According to ML-r²SCAN, CrAl3Sr2HO10 [P6_3/mmc] has a bulk modulus K of 127 GPa.
At the ML-r2SCAN with HSE06 band edges level, Cl on O's site in Na4GeO4 [P-1] (remark: further charges may be stable) shows a (0/−1) level relative to the valence band maximum of 3.82 eV.
According to ML-r2SCAN+rVV10, SnBi6Se10 [R-3m] has a ΔEf of -0.45 eV/atom.
According to ML-r2SCAN and r2SCAN+rVV10, YTeCl [P4/nmm] has a static dielectric constant ε0 of 16.3.